Surrogate-model predictions

Na(110) on Al-ended LiAlO2(101) (γ-LiAlO2 structure) / ML-predicted r2SCAN+rVV10 (remark: this method failed a lab check: a work of adhesion's change between two substrates) / interfacial work of separation 1.12 J m⁻²
cubic Rb<sub>2</sub>O (110)/tetragonal CaZnF<sub>4</sub> (101) interface / ML-predicted r2SCAN+rVV10 / interfacial work of separation 1.24 J m⁻²
cubic TiC (100)/orthorhombic Pd<sub>3</sub>S (111) interface / ML-predicted r2SCAN+rVV10 / interfacial work of separation 2.4 J m⁻²
orthorhombic Zr<sub>3</sub>AlN (021)/hexagonal Ti (10-11) interface / ML-predicted r2SCAN+rVV10 / interfacial work of separation 4.04 J m⁻²
P-6m2 WC(10-10) on Fm-3m CdF2(110) / ML-predicted r2SCAN+rVV10 (remark: this method failed a lab check: work of separation) / interfacial work of separation 0.83 J m⁻²
cubic ScPt (111)/cubic SiC<sub>2</sub>N<sub>4</sub> (111) interface / ML-predicted r2SCAN+rVV10 (remark: this method failed a lab check: work of separation) / interfacial work of separation 1.8 J m⁻²
hexagonal Mg (10-10)/orthorhombic Cu<sub>2</sub>CdSiS<sub>4</sub> (010) interface / ML-predicted r2SCAN+rVV10 (remark: this method failed a lab check: work of separation) / interfacial work of separation 0.67 J m⁻²
hexagonal ZrTe (10-11)/InSe (0001) (P-6m2) interface / ML-predicted r2SCAN+rVV10 (remark: this method failed a lab check: work of separation) / interfacial work of separation 1.22 J m⁻²